# ML estimates for known or invented materials (not simulated directly)

AgCu₂PS₄(110) on BaZrO₃(110); ML-r2SCAN+rVV10 with HSE06 band edges; valence offset (film less substrate) 1.79 eV
C2/c Y2SiO5(11-1) on I-42m Ti3GeO8(001); ML-r2SCAN+rVV10 with HSE06 band edges; valence offset (film less substrate) -0.02 eV
hexagonal Si₃N₄(101̄0) on Rb₂PbCl₆(111); ML-r2SCAN+rVV10 with HSE06 band edges; valence offset (film less substrate) 1.11 eV
cubic GaN(110) on tetragonal BaTiO₃(100); ML-r2SCAN+rVV10 with HSE06 band edges; valence offset (film less substrate) 1.05 eV
R-3m RbLaO2(10-14) on P-4m2 Si3Ge(210) [diamond structure (310)]; ML-r2SCAN+rVV10 with HSE06 band edges; valence offset (film less substrate) -2.69 eV
DyCl₃(001) on AuBr(001); ML-r2SCAN+rVV10 with HSE06 band edges (remark: 4f levels left out); valence offset (film less substrate) -2.78 eV
Pnma YF3(010) on F-43m ErNiSb(110); ML-r2SCAN+rVV10 with HSE06 band edges (remark: 4f levels left out); valence offset (film less substrate) -7.15 eV
cubic CdSe(110) on SnO₂(100), lattice match 2; ML-r2SCAN+rVV10 with HSE06 band edges; valence offset (film less substrate) 2.25 eV
AlGaN₂(010) [wurtzite (10-10)] on CaNb₂O₄(010); ML-r2SCAN+rVV10 with HSE06 band edges; valence offset (film less substrate) -3.33 eV
Fm-3m NaI(100) on Cmcm La3TaO7(001); ML-r2SCAN+rVV10 with HSE06 band edges; valence offset (film less substrate) 0.83 eV
Fm-3m Rb2Te(110) on Pbam Pb3O4(110); ML-r2SCAN+rVV10 with HSE06 band edges; valence offset (film less substrate) 0.73 eV
P21/c Ag2SiS3(001) on F-43m GaN(100); ML-r2SCAN+rVV10 with HSE06 band edges; valence offset (film less substrate) 0.39 eV